Estimates for ideal, clean interfaces

estimated r²SCAN+rVV10 run on Fm-3m Rh2P(110) on P213 RuGe(110) (remark: this method failed a lab check: work of separation) finished: ideal work of separation (W_sep) = 2.79 J m-2